Nb(110) deposited on SrO-ended cubic perovskite-structured SrTiO3(001) by ML-r2SCAN+rVV10 with HSE06 band edges => electron barrier -0.01 eV
Re(0001) deposited on rock salt-structured NaCl(110) by ML-r2SCAN+rVV10 with HSE06 band edges => electron barrier 2.49 eV
Fe(110) deposited on fluorite-structured BaF2(110) by ML-r2SCAN+rVV10 with HSE06 band edges => electron barrier 2.97 eV
Au(111) on BaWO4(101) (scheelite structure) by ML-r2SCAN+rVV10 with HSE06 band edges => electron barrier 3.88 eV
Zr(0001) deposited on β-NaFeO2-structured LiGaO2(010) by ML-r2SCAN+rVV10 with HSE06 band edges => electron barrier 0.79 eV
Cu(111) deposited on scheelite-structured CaMoO4(001) by ML-r2SCAN+rVV10 with HSE06 band edges => electron barrier 0.60 eV
Pb(001) deposited on rock salt-structured NaF(110) by ML-r2SCAN+rVV10 with HSE06 band edges => electron barrier 3.68 eV
CuAu(101) deposited on cubic perovskite-structured KTaO3(110) by ML-r2SCAN+rVV10 with HSE06 band edges => electron barrier -0.17 eV
Tl(0001) on In2O3(0001) (corundum structure) by ML-r2SCAN+rVV10 with HSE06 band edges => electron barrier -0.26 eV
La(001) on TiO2(110) (brookite structure) by ML-r2SCAN+rVV10 with HSE06 band edges => electron barrier 0.23 eV
In(101) deposited on β-NaFeO2-structured MgSiN2(100) by ML-r2SCAN+rVV10 with HSE06 band edges => electron barrier 3.08 eV
Re(0001) on ThO2(111) (fluorite structure) by ML-r2SCAN+rVV10 with HSE06 band edges => electron barrier 2.26 eV
Zr(0001) deposited on TiO2(001) (anatase type) by ML-r2SCAN+rVV10 with HSE06 band edges => electron barrier 0.02 eV
Sn(100) deposited on wolframite-structured MgWO4(010) by ML-r2SCAN+rVV10 with HSE06 band edges => electron barrier 0.90 eV
Nb(110) on Al2SiO5(101) (andalusite structure) by ML-r2SCAN+rVV10 with HSE06 band edges => electron barrier 2.41 eV
Sb(0001) deposited on Zr-ended orthorhombic perovskite-structured SrZrO3(101) by ML-r2SCAN+rVV10 with HSE06 band edges => electron barrier 2.84 eV
Cu(111) deposited on β-NaFeO2-structured MgSiN2(010) by ML-r2SCAN+rVV10 with HSE06 band edges => electron barrier 2.96 eV
V(110) on Al2SiO5(101) (andalusite structure) by ML-r2SCAN+rVV10 with HSE06 band edges => electron barrier 2.44 eV
Bi(0001) on ZrO2(100) (polar orthorhombic hafnia structure) by ML-r2SCAN+rVV10 with HSE06 band edges => electron barrier 1.59 eV
CuZn(110) deposited on X2 oxyorthosilicate-structured Y2SiO5(−111) by ML-r2SCAN+rVV10 with HSE06 band edges => electron barrier 2.94 eV
Bi(0001) deposited on spinel-structured ZnAl2O4(001) by ML-r2SCAN+rVV10 with HSE06 band edges => electron barrier 2.68 eV
Cu(111) deposited on TiO2(100) (rutile type) by ML-r2SCAN+rVV10 with HSE06 band edges => electron barrier 0.28 eV
Mg(0001) deposited on B-type pentoxide-structured Ta2O5(100) by ML-r2SCAN+rVV10 with HSE06 band edges => electron barrier 0.42 eV
Co(0001) deposited on Sn-ended orthorhombic perovskite-structured SrSnO3(010) by ML-r2SCAN+rVV10 with HSE06 band edges => electron barrier 0.91 eV